{"formula": "Al6 As2 In4 Sb7 Sn1", "sg": "No. 1", "xc": "ML-r2SCANh", "ion-clamped dielectric constant": 11}
{"formula": "amorphous Ag29Te50S21", "xc": "ML-r2SCAN with HSE06's shift", "remark": "a learned potential made the glass; this method failed a lab check", "estimated Tauc gap [eV]": 0.4}
{"formula": "B2 Cu2 K1 Sc1 Te6", "sg": "No. 176", "xc": "ML-HSE", "total (electronic + ionic) dielectric constant": 10}
{"formula": "Ba2 Hf1 O4", "sg": "No. 138", "xc": "ML-r²SCAN", "average lattice thermal conductivity κL at room temperature without isotope scattering (Boltzmann transport equation, r2SCAN) [W/(m K)]": 2.9}
{"formula": "RbLiScIn3Te6", "sg": "R3m", "xc": "ML-HSE06 + spin-orbit coupling", "effective mass of holes [m_0]": 0.5}
{"formula": "Rb3LuBi2Te6", "sg": "C2/m", "xc": "ML-r2SCAN+rVV10", "bulk modulus [GPa]": 30}
{"formula": "Sc2Mn3Pd9Sb7", "sg": "P-6", "case": "(12-31) surface", "xc": "ML-r²SCAN", "E_surf [J/m²]": 0.9}
{"formula": "Hf3 N2 Rh2 (01-12)", "sg": "No. 164", "xc": "ML-r²SCAN", "work function Φ [eV]": 3.6}
{"formula": "Ti2CCl2/single-layer MoSi2N4", "xc": "ML-r2SCAN+rVV10 with HSE06 band edges", "remark": "this method failed a lab check", "Schottky barrier height for electrons [eV]": 1.4}
{"formula": "Nd3 O7 P1", "sg": "No. 12", "case": "Cl_O, in the growth that favours it most", "xc": "ML-r2SCAN with HSE06 band edges", "remark": "further charges may be stable", "E_form (EF at midgap) [eV]": 1.2}
{"formula": "Cd2 Fe1 O5 Sc1", "sg": "No. 194", "xc": "ML-r2SCAN+U", "bulk modulus [GPa]": 153}
{"formula": "Au1 N1 Sr2", "sg": "No. 63", "case": "neutral Vac_N, N-rich", "xc": "ML-r²SCAN", "ΔEf [eV]": 0.8}